Machine-learning estimates, not calculations

surrogate hybrid DFT (HSE06) gives the complex formed by a Be-for-Si substitution and a Zr-for-Si substitution in zinc blende SiC (remark: shallow levels aren't counted) a transition level above valence band (0/-1) of 0.45 eV.

surrogate hybrid DFT (HSE06) predicts that Se on O's site next to interstitial H in HfZrO4 (space group Pc) (an ordered alloy) (remark: shallow levels aren't counted) has a transition level above valence band (+5/+3) of 1.02 eV.

estimated hybrid DFT (HSE06) predicts that the complex formed by a N-for-O substitution and a Na-for-Si substitution in quartz (SiO2) (space group P3_221) (remark: shallow levels aren't counted) has a transition level above valence band (+2/+1) of 1.68 eV.

estimated hybrid DFT (HSE06) predicts that the complex formed by a Te-for-O substitution and the O vacancy in o-HfO2 (space group Pca2_1) (remark: shallow levels aren't counted) has a transition level above valence band (+6/+4) of 0.69 eV.

surrogate hybrid DFT (HSE06) predicts that Lu on Si's site next to interstitial O in β-Si3N4 (space group P63/m) (remark: shallow levels aren't counted) has a transition level above valence band (-1/-2) of 3.31 eV.

surrogate hybrid DFT (HSE06) predicts that the complex formed by an Ag-for-Zr substitution and a Mg-for-Zr substitution in monoclinic ZrO2 (space group P2_1/c) (remark: shallow levels aren't counted) has a transition level above valence band (-3/-4) of 2.34 eV.

surrogate hybrid DFT (HSE06) predicts that the complex formed by a Be-for-Al substitution and a Ge-for-Al substitution in corundum (Al2O3) (remark: shallow levels aren't counted) has a transition level above valence band (+2/+1) of 0.46 eV.

ML-hybrid DFT (HSE06) gives interstitial Cu next to interstitial Li in wurtzite GaN (space group P63mc) (remark: shallow levels aren't counted) a transition level above valence band (+2/0) of 2.58 eV.

ML-estimated hybrid DFT (HSE06) gives the complex formed by a Ti-for-Si substitution and the Li interstitial in Si2N2O (space group Cmc2_1) (remark: shallow levels aren't counted) a transition level above valence band (0/-1) of 5.01 eV.

ML-estimated hybrid DFT (HSE06) gives the complex formed by a P-for-Al substitution and the N vacancy in wurtzite AlN (remark: shallow levels aren't counted) a transition level above valence band (-1/-2) of 4.77 eV.

ML-predicted hybrid DFT (HSE06) gives the complex formed by a Be-for-Ge substitution and a Se-for-O substitution in rutile GeO2 (space group P4_2/mnm) (remark: shallow levels aren't counted) a transition level above valence band (0/-1) of 1.84 eV.

ML-predicted hybrid DFT (HSE06) gives the complex formed by a S-for-N substitution and a Ta-for-B substitution in hexagonal BN (remark: shallow levels aren't counted) a transition level above valence band (0/-1) of 3.91 eV.